Estimates for ideal, clean interfaces

ML-predicted r²SCAN+rVV10 run on Fm-3m Ag(100)/P63/mmc Mg(0001) junction finished: ideal work of separation = 1.87 J m⁻²
ML-predicted r²SCAN+rVV10 run on Pna21 BiInO3(100)/Fd-3m Si(100) junction finished: ideal work of separation = 1.73 J m⁻²
ML-predicted r²SCAN+rVV10 run on I4/mcm RbN3(100)/Pnma CuSbS2(001) junction finished: ideal work of separation = 0.41 J m⁻²
ML-predicted r²SCAN+rVV10 run on P63mc ZnS(0001)A/I41/a BaWO4(001) junction finished: ideal work of separation = 0.42 J m⁻²